a-(SiO2)0.692(ZnO)0.209(Ta2O5)0.099 by ML-r2SCAN+rVV10 (remark: a learned potential made the glass) => modulus of elasticity 65 GPa
In0.3125Al0.5Ga0.1875N/AlxGa1−xN (x = 0.3125) heterojunction grown on Al0.6875Ga0.3125N(0001) by ML-HSE06 + SOC (remark: this method failed a lab check) => valence band offset (In0.3125Al0.5Ga0.1875N relative to Al0.3125Ga0.6875N) 0.37 eV
CCr2Ga2 (Cmmm, no. 65), C_Cr–Cr_C double antisite, charge: 0 by ML-r²SCAN => formation energy of a pair of neighbouring anti-site defects 5.02 eV
La3P4Sc (C2/m, no. 12) by ML-r²SCAN => rigidity modulus 49 GPa
C16Ta8TiZr7 (P-1, no. 2) by ML-r²SCAN => formation energy per atom -0.87 eV/atom
AlBaMg5Pd6Y3 (P1, no. 1) by ML-r²SCAN => estimated electronic band gap 0.00 eV
ZnSe2(100) covered by SrTe(100) by ML-r2SCAN+rVV10 with HSE06 band edges => valence band offset (SrTe relative to ZnSe2) 0.22 eV
Sr (Fm-3m), dilute Nb solute by ML-r²SCAN => dissolution energy from the elemental solute 1.94 eV
Nb2WOTe5 (Cm) by ML-r2SCAN+rVV10 => estimated electronic band gap 0.00 eV
Ti8H14MgSe4O8 (P21/c) by ML-r2SCAN+rVV10 => m_h 5.3 mₑ
CdMg2Ni3O6 (P1, no. 1) by ML-HSE => high-frequency dielectric constant 4.22
Al4As5Tl (P21, no. 4), (001) slab by ML-r2SCAN+rVV10 => VBM depth below vacuum 5.29 eV